Estimated by a model fitted to DFT

## o-HfO2 (space group Pca2_1), C–Li complex (C(O)–Li(Hf))
surrogate DFT-HSE06 results
binding energy (positive if they attract) (Fermi level at the host's own trapped hole's level): 2.98 eV